Estimated by a model fitted to DFT

Within ML-predicted r2SCAN, In atom at an interstitial site in the +1 charge state in SiC (4H) is found to have an activation energy for migration of 2.13 eV.